Machine-learning estimates, not calculations

potassium azide (112) covered by V3B2 (201)
functional: ML-r2SCAN+rVV10
remark: this method failed a lab check: work of separation
ideal work of separation (W_sep): 0.95 J/m2

Sc(0001) on Mo-ended Mo3Si(110) (A15 structure)
functional: ML-r2SCAN+rVV10
remark: this method has passed no lab check, and failed one on pairs that react
separation work: 4.05 J/m2

LaMg3 (111) covered by SrPd2 (111)
functional: ML-r2SCAN+rVV10
ideal work of separation (W_sep): 2.48 J/m2

PdGa (100) covered by titanium monoselenide (10-10)
functional: ML-r2SCAN+rVV10
ideal work of separation (W_sep): 1.22 J/m2

Ni3Sn4 (20-1) covered by YNi2 (110)
functional: ML-r2SCAN+rVV10
ideal work of separation (W_sep): 3.24 J/m2

Fddd TiSi2(111) on Fm-3m La(100)
functional: ML-r2SCAN+rVV10
ideal work of separation (W_sep): 2.75 J/m2

magnesium scandium sulfide (110) covered by scandium(III) selenide (001)
functional: ML-r2SCAN+rVV10
ideal work of separation (W_sep): 0.83 J/m2

GaO2H (100) covered by hexagonal cobalt (10-10)
functional: ML-r2SCAN+rVV10
remark: this method failed a lab check: work of separation
ideal work of separation (W_sep): 0.77 J/m2